rhombohedral Co₂AuGe₄ (space group R3̄m, no. 166); ML-r2SCAN; plasma frequency ω_p: 5.26 eV